A fitted model's guesses (not simulated directly):

Compound; Space group; Functional; Result
C12H16F6N2O4Ti2; P-1; ML-HSE06; predicted VBM–CBM gap 4.11 eV
Be8Cd7HgMn8Se24; C222_1; ML-r2SCAN; electronic contribution to the dielectric constant from r2SCAN 6.39